None of the values below was calculated or measured; each is a machine-learned estimate of what the named method would yield. Some random noise has been added.

As for a pair made of a beryllium dopant on a germanium site and a sodium dopant on a silicon site in zinc blende SiGe (ordered arrangement of the alloy atoms), the E_bind for neutral defects (positive = bound) with estimated HSE06 comes out at 1.6 eV.
We consider the Cr_Si-Ni_Ge complex in zinc-blende Si₀.₅Ge₀.₅ (atomically ordered alloy), for which the estimated HSE06 binding energy (neutral defects, positive means attraction) is about 0.8 eV.
For the molybdenum-strontium pair (Mo(La)–Sr(La)) in rhombohedral LAO, the binding energy (positive if they attract) (between neutral defects) at the estimated HSE06 level of theory is about 0.6 eV.
For the Ru-Ti pair (Ru_i–Ti_i) in HfO2 (Pca2_1), estimated HSE06 gives the binding energy of the complex (neutral defects, positive if bound) as 0.99 eV.
If estimated HSE06 is used for a Zr$_{i}$-Ru$_{i}$ pair in cubic Y$_{2}$O$_{3}$ (Ia$\bar{3}$), the resulting pair binding energy for neutral defects (positive = bound) is 2.2 eV.
Going by estimated HSE06, the pairing energy (isolated defects minus complex) for neutral pair from neutral constituents for substitutional N on the As site paired with substitutional Au on the Ga site in As1 Ga1 should be 0.4 eV.
The estimated HSE06 data give the binding energy E_b for neutral defects (energy released on pairing) for Cl_O–Bᵢ in cubic yttrium(III) oxide (Ia3̄) as 0.30 eV.
Question: For the Nb (110)/HfSi (210) stack with H at a coverage of 2/3 ML between the layers (remark: this method has passed no lab check, and failed one on pairs that react), what is the work of separation in estimated r2SCAN+rVV10? Answer: 3.16 J m⁻².
For sodium at a substitutional site paired with sodium at a substitutional site in diamond-cubic germanium, estimated HSE06 gives the E_b (energy released on pairing) for neutral pair from neutral constituents as 2.7 eV.
Note that the estimated HSE06 binding energy (positive if they attract) (between neutral defects) for the $\mathrm{V_{O}}$-$\mathrm{C_{i}}$ associate in zircon (ZrSiO$_{4}$) is 5.2 eV.
The predicted segregation energy for one In atom in place of a host Si atom at the SiGe (110) face beneath a layer of Cu (fcc) (remark: an idealized interface), using estimated r²SCAN, is -0.8 eV.
For the Cu (111)/WO3 (010) junction incorporating F at 9.0 atoms per nm² (remark: not checked against measurements), the estimated r²SCAN work of adhesion (energy per area to part the interface into relaxed surfaces, leaving the impurity where the energy is lower) is about 0.49 J m⁻².
The estimated r²SCAN result for the segregation energy (negative when the best interface site is more stable than a site inside the semiconductor) of W at an interstitial site in the interfacial region of ReSi/Si (111) (remark: an idealized interface) is -2.2 eV.
According to estimated HSE06, the binding energy Eb (isolated defects minus complex) for neutral pair from neutral constituents for the Ni–Ba complex (Ni_i–Ba_Si) in Si equals about 2.2 eV.
Note on Cr (110) on YOF (0001) with a sheet density of 1.0e15 F atoms per cm² between them (remark: this method failed a lab check: a work of adhesion's change between two substrates): relaxed work of separation with estimated r2SCAN+rVV10 is 0.4 J m⁻².
In estimated HSE06, the binding energy (isolated defects minus complex) for neutral defects associated with a Nb–Zr defect pair (Nb_{i}–Zr_{i}) in diamond-cubic germanium is 2.0 eV.
Property: neutral-interstitial binding energy; system: the Pd interstitial held at a single Be3V defect in diamond cubic Si; estimated HSE06 value: 3.0 eV.
The binding energy of the added interstitial that estimated HSE06 assigns to the Zn interstitial held at a complex of one vacancy and one P on adjoining lattice sites in diamond cubic Si (remark: all defects neutral) is about 5.18 eV.
